# Neural-network predictions for real and hypothetical materials (not calculations)

| compound | space group | case | functional | remark | result |
|---|---|---|---|---|---|
| tetragonal BeZn3Se4 | I-42m | zinc on the selenium site | ML-DD-RSH-CAM | further charges may be stable | trap level E_t − E_v (0/-1) 2.80 eV |
| trigonal SrCdO2H2Cl2 | P3m1 | - | ML-r2SCAN+rVV10 | - | hole eff. mass 3.5 m_0 |
| amorphous Zr23.7Y13.3O54.2N8.8 | - | - | ML-r2SCAN+rVV10 | a learned potential made the glass | formation energy per atom -3.43 eV per atom |
| Na3Sn2ClF6 | R-3c | at 300 K | ML-r²SCAN | - | κ_L (isotopically pure) 1.02 W/(m·K) |
| cubic PtMg2Sc (110) surface | Fm-3m | - | ML-r²SCAN | - | surface energy 1.08 J/m^2 |
| tetragonal PaCsN2 | I-42d | - | ML-r²SCAN | - | static dielectric constant ε_0 20.3 |
| amorphous Sc0.7P0.3O1.8 on GaN | - | - | ML-r2SCAN with hybrid band edges | a learned potential made the glass; this method failed a lab check | conduction band offset (Sc0.7P0.3O1.8 relative to GaN) 2.86 eV |
| IrSn on CdZnTe2 (110) | - | - | ML-r²SCAN | - | interfacial energy 0.82 J/m^2 |
| CuPd (110) deposited on Sn-terminated CaSnO3 (010) (orthorhombic perovskite type) | - | - | ML-r2SCAN+rVV10 with HSE06 band edges | - | n-type SBH 1.68 eV |
| amorphous Ge74Sn26 oxide | - | - | ML-r2SCAN+rVV10 | a learned potential made the glass | Young's modulus (Y) 59 GPa |
| amorphous Zr22Si15Y24S39 | - | - | ML-r2SCAN+rVV10 | a learned potential made the glass | formation energy per atom -1.50 eV per atom |
| HfRu on ZnO(10-10) | - | - | ML-r2SCAN with HSE06 band edges | this method failed a lab check | n-type SBH -0.21 eV |
| triclinic NbSc2MgO5N | P1 | temperature: 300 K | ML-r²SCAN | - | κ_L (isotopically pure) 9.0 W/(m·K) |
| monoclinic Pd5BiTi3Se3 | C2/m | - | ML-r²SCAN | - | predicted band gap E_g 0.00 eV |
| Ge5Te6 | R-3 | - | ML-HSE06 | - | predicted band gap E_g 0.09 eV |
| tetragonal Zn3BeKH3S6 | P4/nmm | - | ML-DD-r2SCANH with spin-orbit coupling | - | predicted band gap E_g 4.58 eV |